Provenance: each value below was estimated by a machine-learned model emulating the named method, and none was calculated or measured. Some random noise has been added.

Applied to the BaGe<sub>6</sub>/Si(110) heterointerface hosting one Sc atom in an interstitial position (remark: an idealized interface), estimated r2SCAN gives the segregation energy per dopant atom as about -2.1 eV.
Based on estimated r2SCAN, the energy of segregation (dopant at the optimal interface site minus dopant in the semiconductor) for substitutional P on the Si site at the interface of Si(110) with an overlayer of Nb (remark: an idealized interface) is estimated at -1.36 eV.
System: the vanadium interstitial at an interface site in the Cr<sub>3</sub>Si/Si(110) stack (remark: an idealized interface); functional: estimated r2SCAN; segregation energy per dopant atom: -2.2 eV.
This section concerns S occupying one Ge site at the Ge(111) face beneath a layer of PdSi (remark: an idealized interface), whose best-site segregation energy (interface minus semiconductor interior) in estimated r2SCAN is -1.96 eV.
According to estimated r2SCAN, the solute segregation energy (energy with the dopant at its preferred interface site less that with it in the semiconductor) for an interstitial Au atom placed at the Hf<sub>2</sub>La<sub>2</sub>O<sub>7</sub>-on-Si(100) interface (remark: an idealized interface; a learned potential made the glass) equals -1.56 eV.
For a single Bi atom replacing Si at the interface of Si(100) with an overlayer of HfGe<sub>2</sub> (remark: an idealized interface), the dopant segregation energy (best interface site relative to the semiconductor interior, negative if the interface is preferred) expected from estimated r2SCAN is -1.01 eV.
